# Predictions of a model fitted to DFT for known or invented materials (not first-principles results)

Compound	Functional	Remark	Result
β-AlIn$_{0.25}$Ga$_{0.75}$O$_{3}$/β-(Al$_{0.75}$Ga$_{0.25}$)$_{2}$O$_{3}$ heterojunction on a ($\bar{2}$01) β-Al$_{1.25}$Ga$_{0.75}$O$_{3}$ substrate	an ML model of a dielectric-dependent hybrid + spin-orbit coupling	this method failed a lab check	E$_{c}$(β-Al$_{1.5}$Ga$_{0.5}$O$_{3}$) - E$_{c}$(β-AlIn$_{0.25}$Ga$_{0.75}$O$_{3}$) 0.7 eV
β-Al0.25In0.25Ga1.5O3/β-Al1.5Ga0.5O3 on β-Al1.5Ga0.5O3(001)	an ML model of a dielectric-dependent hybrid + spin-orbit coupling	this method failed a lab check	E$_{c}$(β-Al$_{1.5}$Ga$_{0.5}$O$_{3}$) - E$_{c}$(β-Al$_{0.25}$In$_{0.25}$Ga$_{1.5}$O$_{3}$) 1.5 eV
LaGa$_{0.75}$Sc$_{0.25}$O$_{3}$/strontium stannate heterojunction on a (001) KTa$_{0.5}$Nb$_{0.5}$O$_{3}$ substrate	an ML model of a dielectric-dependent hybrid + spin-orbit coupling	this method failed a lab check	E$_{c}$(SrSnO$_{3}$) - E$_{c}$(LaGa$_{0.75}$Sc$_{0.25}$O$_{3}$) -2.6 eV
potassium niobate/SrHf$_{0.75}$Sn$_{0.25}$O$_{3}$ heterojunction on a (001) AgTa$_{0.25}$Nb$_{0.75}$O$_{3}$ substrate	an ML model of a dielectric-dependent hybrid + spin-orbit coupling	this method failed a lab check	E$_{c}$(SrHf$_{0.75}$Sn$_{0.25}$O$_{3}$) - E$_{c}$(KNbO$_{3}$) 3.4 eV
β-AlGaO$_{3}$/β-Ga$_{2}$O$_{3}$ heterojunction on a ($\bar{2}$01) β-Al$_{1.25}$In$_{0.5}$Ga$_{0.25}$O$_{3}$ substrate	an ML model of a dielectric-dependent hybrid + spin-orbit coupling	this method failed a lab check	E$_{c}$(β-Ga$_{2}$O$_{3}$) - E$_{c}$(β-AlGaO$_{3}$) -0.8 eV
β-Al0.75In0.25GaO3/β-Al0.5In0.25Ga1.25O3 on β-Al0.25In0.5Ga1.25O3(010)	an ML model of a dielectric-dependent hybrid + spin-orbit coupling	this method failed a lab check	E$_{c}$(β-Al$_{0.5}$In$_{0.25}$Ga$_{1.25}$O$_{3}$) - E$_{c}$(β-Al$_{0.75}$In$_{0.25}$GaO$_{3}$) -0.3 eV
KTa$_{0.5}$Nb$_{0.5}$O$_{3}$/Sr$_{0.5}$Pb$_{0.5}$Hf$_{0.5}$Ti$_{0.5}$O$_{3}$ heterojunction on a (001) LaScO$_{3}$ substrate	an ML model of a dielectric-dependent hybrid + spin-orbit coupling	this method failed a lab check	E$_{c}$(Sr$_{0.5}$Pb$_{0.5}$Hf$_{0.5}$Ti$_{0.5}$O$_{3}$) - E$_{c}$(KTa$_{0.5}$Nb$_{0.5}$O$_{3}$) 1.0 eV
PbTiO3/KTa0.25Nb0.75O3 on SrTiO3(001)	an ML model of a dielectric-dependent hybrid + spin-orbit coupling	this method failed a lab check	E$_{c}$(KTa$_{0.25}$Nb$_{0.75}$O$_{3}$) - E$_{c}$(PbTiO$_{3}$) -0.5 eV
barium titanate/La$_{0.5}$Y$_{0.5}$ScO$_{3}$ heterojunction on a (001) Sr$_{0.5}$Pb$_{0.5}$Hf$_{0.25}$Ti$_{0.75}$O$_{3}$ substrate	an ML model of a dielectric-dependent hybrid + spin-orbit coupling	this method failed a lab check	E$_{c}$(La$_{0.5}$Y$_{0.5}$ScO$_{3}$) - E$_{c}$(BaTiO$_{3}$) 2.9 eV
PbHfO3/KTa0.5Sb0.5O3 on SrTiO3(001)	an ML model of a dielectric-dependent hybrid + spin-orbit coupling	this method failed a lab check	E$_{c}$(KTa$_{0.5}$Sb$_{0.5}$O$_{3}$) - E$_{c}$(PbHfO$_{3}$) 0.9 eV
β-InYO$_{3}$/β-AlIn$_{0.25}$Ga$_{0.75}$O$_{3}$ heterojunction on a (001) β-Al$_{0.75}$In$_{0.5}$Ga$_{0.75}$O$_{3}$ substrate	an ML model of a dielectric-dependent hybrid + spin-orbit coupling	this method failed a lab check	E$_{c}$(β-AlIn$_{0.25}$Ga$_{0.75}$O$_{3}$) - E$_{c}$(β-InYO$_{3}$) 0.0 eV
sodium antimonate/AgTa$_{0.25}$Nb$_{0.75}$O$_{3}$ heterojunction on a (001) CaHf$_{0.25}$Sn$_{0.75}$O$_{3}$ substrate	an ML model of a dielectric-dependent hybrid + spin-orbit coupling	this method failed a lab check	E$_{c}$(AgTa$_{0.25}$Nb$_{0.75}$O$_{3}$) - E$_{c}$(NaSbO$_{3}$) 0.6 eV
LaGa$_{0.75}$Sc$_{0.25}$O$_{3}$/K$_{0.5}$Na$_{0.5}$TaO$_{3}$ heterojunction on a (001) K$_{0.5}$Ag$_{0.5}$Ta$_{0.75}$Sb$_{0.25}$O$_{3}$ substrate	an ML model of a dielectric-dependent hybrid + spin-orbit coupling	this method failed a lab check	E$_{c}$(K$_{0.5}$Na$_{0.5}$TaO$_{3}$) - E$_{c}$(LaGa$_{0.75}$Sc$_{0.25}$O$_{3}$) -2.6 eV
strontium hafnate/Ba$_{0.5}$Sr$_{0.5}$HfO$_{3}$ heterojunction on a (001) SrHf$_{0.75}$Ti$_{0.25}$O$_{3}$ substrate	an ML model of a dielectric-dependent hybrid + spin-orbit coupling	this method failed a lab check	E$_{c}$(Ba$_{0.5}$Sr$_{0.5}$HfO$_{3}$) - E$_{c}$(SrHfO$_{3}$) -0.4 eV
K0.5Ag0.5TaO3/SrSnO3 on NaTa0.75Nb0.25O3(001)	an ML model of a dielectric-dependent hybrid + spin-orbit coupling	this method failed a lab check	E$_{c}$(SrSnO$_{3}$) - E$_{c}$(K$_{0.5}$Ag$_{0.5}$TaO$_{3}$) 0.4 eV
BaZr$_{0.75}$Ti$_{0.25}$O$_{3}$/K$_{0.5}$Ag$_{0.5}$Ta$_{0.75}$Sb$_{0.25}$O$_{3}$ heterojunction on a (001) NdScO$_{3}$ substrate	an ML model of a dielectric-dependent hybrid + spin-orbit coupling	this method failed a lab check	E$_{c}$(K$_{0.5}$Ag$_{0.5}$Ta$_{0.75}$Sb$_{0.25}$O$_{3}$) - E$_{c}$(BaZr$_{0.75}$Ti$_{0.25}$O$_{3}$) -0.4 eV
potassium tantalate/calcium zirconate heterojunction on a (001) LaScO$_{3}$ substrate	an ML model of a dielectric-dependent hybrid + spin-orbit coupling	this method failed a lab check	E$_{c}$(CaZrO$_{3}$) - E$_{c}$(KTaO$_{3}$) 2.0 eV
β-(In$_{0.25}$Ga$_{0.75}$)$_{2}$O$_{3}$/β-(Al$_{0.75}$In$_{0.25}$)$_{2}$O$_{3}$ heterojunction on a (001) β-Al$_{1.5}$In$_{0.25}$Ga$_{0.25}$O$_{3}$ substrate	an ML model of a dielectric-dependent hybrid + spin-orbit coupling	this method failed a lab check	E$_{c}$(β-Al$_{1.5}$In$_{0.5}$O$_{3}$) - E$_{c}$(β-In$_{0.5}$Ga$_{1.5}$O$_{3}$) 1.2 eV
lead hafnate/potassium tantalate heterojunction on a (001) BiScO$_{3}$ substrate	an ML model of a dielectric-dependent hybrid + spin-orbit coupling	this method failed a lab check	E$_{c}$(KTaO$_{3}$) - E$_{c}$(PbHfO$_{3}$) -0.5 eV
barium zirconate/potassium niobate heterojunction on a (001) SrZrO$_{3}$ substrate	an ML model of a dielectric-dependent hybrid + spin-orbit coupling	this method failed a lab check	E$_{c}$(KNbO$_{3}$) - E$_{c}$(BaZrO$_{3}$) -2.0 eV
La$_{0.5}$Bi$_{0.5}$ScO$_{3}$/K$_{0.5}$Ag$_{0.5}$Ta$_{0.75}$Sb$_{0.25}$O$_{3}$ heterojunction on a (001) AgTa$_{0.25}$Sb$_{0.75}$O$_{3}$ substrate	an ML model of a dielectric-dependent hybrid + spin-orbit coupling	this method failed a lab check	E$_{c}$(K$_{0.5}$Ag$_{0.5}$Ta$_{0.75}$Sb$_{0.25}$O$_{3}$) - E$_{c}$(La$_{0.5}$Bi$_{0.5}$ScO$_{3}$) -0.9 eV
PbTi$_{0.25}$Ge$_{0.75}$O$_{3}$/calcium titanate heterojunction on a (001) LaAlO$_{3}$ substrate	an ML model of a dielectric-dependent hybrid + spin-orbit coupling	this method failed a lab check	E$_{c}$(CaTiO$_{3}$) - E$_{c}$(PbTi$_{0.25}$Ge$_{0.75}$O$_{3}$) 0.2 eV
β-(In$_{0.25}$Ga$_{0.75}$)$_{2}$O$_{3}$/β-(Al$_{0.625}$Ga$_{0.375}$)$_{2}$O$_{3}$ heterojunction on a (001) β-In$_{0.25}$Ga$_{1.75}$O$_{3}$ substrate	an ML model of a dielectric-dependent hybrid + spin-orbit coupling	this method failed a lab check	E$_{c}$(β-Al$_{1.25}$Ga$_{0.75}$O$_{3}$) - E$_{c}$(β-In$_{0.5}$Ga$_{1.5}$O$_{3}$) 1.3 eV
Sr0.5Ca0.5Hf0.25Sn0.75O3/SrHf0.75Sn0.25O3 on SrZrO3(001)	an ML model of a dielectric-dependent hybrid + spin-orbit coupling	this method failed a lab check	E$_{c}$(SrHf$_{0.75}$Sn$_{0.25}$O$_{3}$) - E$_{c}$(Sr$_{0.5}$Ca$_{0.5}$Hf$_{0.25}$Sn$_{0.75}$O$_{3}$) 1.6 eV